Neural-network predictions for possibly hypothetical materials.

We ran ML-r2SCAN on Ag3Sc3TiS8 (C2/m) and found that its electron effective mass is 1.35 m_e.

We ran ML-r2SCAN on Sc2CdS4 (Fd-3m) and found that its electron effective mass is 0.35 m_e.